Surrogate-model predictions

ML-predicted HSE06 gives Si on Ga's site next to a vacancy of N in α-GaN a reaction energy gain for Si_Ga(+1) + v_N(+1) → Si_Ga–v_N(+2) of -0.93 eV.

ML-predicted HSE06 gives substitutional Re on the In sublattice beside C at a Ga site in CuAu-I ordered InGaAs2 (P-4m2) (an ordered alloy) a binding energy (positive if they attract) (C_Ga(+1) + Re_In(0) → C_Ga–Re_In(+1)) of 0.04 eV.

ML-HSE06 predicts that Na substituting for Hf paired with Y at a Hf site in monoclinic HfO2 has a complex binding energy for total charge -4 of -0.56 eV.

ML-predicted HSE06 gives As substituting for Te paired with Zn at a Cd site in zinc-blende CdTe an energy released by the reaction As_Te(+1) + Zn_Cd(0) → As_Te–Zn_Cd(+1) of 0.2 eV.

ML-predicted HSE06 predicts that the nearest-neighbour configuration of La on the In sublattice and Ta at a site normally held by In in bixbyite In2O3 (Ia-3) has an energy released by the reaction La_In(0) + Ta_In(+2) → La_In–Ta_In(+2) of 0.18 eV.

ML-HSE06 predicts that C in place of one O atom next to an extra, interstitial Mn atom in A-type La2O3 has a pair binding energy at total charge -3 of 0.3 eV.

estimated HSE06 gives Be on Ge's site next to P on Ge's site in alpha-Ge a binding energy (positive if they attract) (Be_Ge(-2) + P_Ge(+1) → Be_Ge–P_Ge(-1)) of 0.74 eV.

ML-predicted HSE06 gives substitutional Sn on the Si site and the I-on-O substitution side by side in α-quartz SiO2 a complex binding energy for total charge +2 of 0.88 eV.

ML-HSE06 predicts that a Ca atom occupying an Al site beside Al substituting for N in wurtzite AlN has an association energy for Al_N(0) + Ca_Al(-1) → Al_N–Ca_Al(-1) of 0.44 eV.

surrogate HSE06 predicts that the nearest-neighbour configuration of interstitial C and substitutional Y on the In site in zinc-blende InP (F-43m) has a binding energy with pair and constituents neutral of 0.38 eV.

surrogate HSE06 gives one C atom in place of a host Sn atom adjacent to Ga at a site normally held by Sn in cassiterite (SnO2) a binding energy of the complex formed via C_Sn(+1) + Ga_Sn(0) → C_Sn–Ga_Sn(+1) of 0.97 eV.

surrogate HSE06 gives the nearest-neighbour configuration of substitutional Zn on the Be site and a single Cl interstitial in wurtzite BeO (P63mc) a pair binding energy at total charge -3 of 0.58 eV.